Surrogate-model predictions:

We ran ML-DD-RSH-CAM on Cu on Mg's site in MgCuF4 (I41/a) (remark: further charges may be stable) and found that its transition level above valence band (+1/0) is 3.00 eV. We ran ML-HSE06 on O vacancy in UO3 (P21/m) (remark: further charges may be stable) and found that its transition level above valence band (+1/0) is 2.87 eV.